ML estimates for materials that may not exist.

Within ML-r²SCAN, La8RhIn3 in P63mc is found to have a DOS at E_F with SOC of 0.407 per eV per atom. CdI₂ in Pnma, No. 62 was studied in ML-r2SCAN+rVV10, where its phonon free energy at 600 K equals -280 meV per atom.